We used a machine-learned model to estimate what the named method would give for every value below; these are not calculations or measurements. Some random noise has been added.

ML-predicted hybrid DFT (HSE06) neutral complex binding energy for the V_Mo defect directly beside calcium on the Mo sublattice in single-layer MoS2: 1.08 eV.
Entry for Ag(001) on MoO2(100) with 0.85 ML of hydrogen between them (remark: not checked against measurements): ML-predicted DFT (r2SCAN) relaxed work of adhesion = about 0.9 J m⁻².
If you need the pair binding energy (> 0 is attractive) for neutral pair from neutral constituents for the (Ti_i–Sr_C) defect complex in cubic diamond (carbon), ML-predicted hybrid DFT (HSE06) gives 6.65 eV.
Q: What is the ML-predicted hybrid DFT (HSE06) binding energy (positive if they attract) (between neutral defects) for the $\mathrm{Cu_{i}}$-$\mathrm{Cu_{i}}$ complex in molybdenite (moly disulfide) (P6$_{3}$/mmc, no. 194)? A: 0.3 eV.
We report the ML-predicted hybrid DFT (HSE06) binding energy Eb (neutral pair from neutral constituents, energy released on pairing) for the hydrogen–oxygen complex (H_N–O_i) in β-silicon nitride as 4.5 eV.
Using ML-predicted hybrid DFT (HSE06), we find that the E$_b$ (neutral pair from neutral constituents, positive if bound) for V$_\text{Ga}$–F$_\text{i}$ in zincblende GaSb (F-43m) is 1.7 eV.
Modelling a film of Ba(110) on MgSiN2(100) with a sheet density of 1.4e15 chlorine atoms per cm² at the interface (remark: not checked against measurements) with ML-predicted DFT (r2SCAN), one finds that the work of separation after relaxation is about 0.1 J m⁻².
Evaluating the association energy (energy cost of separating the pair) for neutral pair from neutral constituents for a Sc_i-Be_Ge pair in zinc-blende Si0.5Ge0.5 (modeled as an ordered alloy) with ML-predicted hybrid DFT (HSE06) gives 2.2 eV.
[ML-predicted hybrid DFT (HSE06)] The binding energy (positive if they attract) (between neutral defects) for the Au-Sb pair (Auᵢ–Sb_Si) in zinc-blende SiGe (ordered alloy phase) is 0.42 eV.
Going by ML-predicted hybrid DFT (HSE06), the interstitial-to-cluster binding energy for diamond cubic Si (Fd-3m) containing an extra sodium atom between lattice sites attached to a complex of one vacancy and one Zn on adjoining lattice sites (remark: all defects neutral) should be 1.9 eV.
For the complex formed when a single sodium interstitial joins a single Bi2V defect in Si, the sequential binding energy (energy with which the preformed neutral cluster holds one further neutral interstitial) expected from ML-predicted hybrid DFT (HSE06) is 1.4 eV.
Note that the ML-predicted hybrid DFT (HSE06) binding energy of the complex (positive = bound) for neutral defects for a pair made of a vacancy on the O sublattice and Zr-site Sb (V_O–Sb_Zr) in tetragonal zirconium silicate (I4_1/amd, #141) is 2.4 eV.
